# Values estimated by a neural network for materials that may not exist (not calculations)

Ag6Rh (R-3m) by ML-DFT (r2SCAN) -> largest intraband plasma frequency 5.97 eV
Nb-terminated Nb2AlC(0001) (211 MAX structure)/Au(111) interface by ML-r²SCAN+rVV10 (remark: this method failed a lab check) -> work of adhesion (limited to the metal's work of cohesion) 2.43 J/m²